## ordered Hf₁.₅Zr₀.₅N (#217)
ML-r2SCAN+rVV10 results
K0: 184 GPa